Estimates, from a fitted model

# ML-estimated Debye θ [K]; ML-estimated shear modulus [GPa]; ML-estimated bulk modulus B [GPa]
Li$_{1.92}$N$_{0.08}$BaSi | 278, 18.1, 31.0
GeN | 433, 60, 84
Sr$_{0.8}$Ca$_{1.2}$YCu$_3$O$_{6.85}$ | 452, 64, 116
FeGe$_{0.8}$Si$_{0.2}$Se$_3$ | 216, 20.1, 39.2
Nb3Cr | 322, 45.6, 189
BaFe$_5$Bi$_3$Se$_2$O$_{10}$ | 277, 31.2, 72
Cmce Tb5(NiI)2 | 183, 20.0, 46.3
AuRu2Ge2 | 285, 65, 177